Estimated by a model fitted to DFT

ML-predicted r2SCAN+rVV10 gives Ca(001) on top of LiF(110) (remark: this method failed a lab check: a work of adhesion's change between two substrates) a work of separation (WoS) of 0.58 J/m².
ML-predicted r2SCAN+rVV10 gives the tetragonal TaO<sub>2</sub>(100)/tetragonal FePt(001) interface a work of interfacial separation of 2.97 J/m².
ML-predicted r2SCAN+rVV10 gives Pnma TiSi(210) on Fm-3m Th(100) a work of interfacial separation of 2.42 J/m².
ML-predicted r2SCAN+rVV10 predicts that the tetragonal TiAlN<sub>2</sub>(001) [rock salt (100)]/cubic PtP<sub>2</sub>(100) interface (remark: this method failed a lab check: work of separation) has a work of interfacial separation of 2.96 J/m².
ML-predicted r2SCAN+rVV10 predicts that the cubic MgAg(110)/orthorhombic PbO(100) interface (remark: this method failed a lab check: work of separation) has a work of interfacial separation of 0.47 J/m².
ML-predicted r2SCAN+rVV10 gives P4/mmm TiAl(101) on Pnma Co2Si(001) a work of interfacial separation of 4.23 J/m².
ML-predicted r2SCAN+rVV10 gives the hexagonal Ti<sub>2</sub>GaC(10-10)/cubic AlP(110) interface (remark: this method failed a lab check: work of separation) a work of interfacial separation of 1.13 J/m².
ML-predicted r2SCAN+rVV10 gives the cubic PdCu<sub>3</sub>(111)/fcc Au(111) interface a work of interfacial separation of 2.84 J/m².
ML-predicted r2SCAN+rVV10 predicts that the cubic HfRu(110)/orthorhombic Ir<sub>2</sub>Si(100) interface has a work of interfacial separation of 4.61 J/m².
ML-predicted r2SCAN+rVV10 gives the trigonal Sb<sub>2</sub>Te(0001)/cubic SrPd<sub>2</sub>(110) interface a work of interfacial separation of 1.73 J/m².
ML-predicted r2SCAN+rVV10 predicts that Fm-3m Al(111) on Fm-3m SnF3(111) (remark: this method failed a lab check: work of separation) has a work of interfacial separation of 0.82 J/m².
ML-predicted r2SCAN+rVV10 gives P42/mnm MoO2(100) on P-31m SrSb2O6(10-11) (remark: this method failed a lab check: work of separation) a work of interfacial separation of 1.2 J/m².
ML-predicted r2SCAN+rVV10 predicts that the orthorhombic HfSi<sub>2</sub>(010)/orthorhombic Co<sub>2</sub>Si(100) interface has a work of interfacial separation of 5.55 J/m².
ML-predicted r2SCAN+rVV10 gives I4/mmm In(110) on Fm-3m Na2Te(110) (remark: this method failed a lab check: work of separation) a work of interfacial separation of 0.42 J/m².
ML-predicted r2SCAN+rVV10 gives the cubic YPt<sub>3</sub>(110)/zircon-type CaCrO<sub>4</sub>(101) interface (remark: this method failed a lab check: work of separation) a work of interfacial separation of 1.94 J/m².
ML-predicted r2SCAN+rVV10 predicts that the cubic Ir(100)/rhombohedral CaUO<sub>4</sub>(01-12) interface (remark: this method failed a lab check: work of separation) has a work of interfacial separation of 1.61 J/m².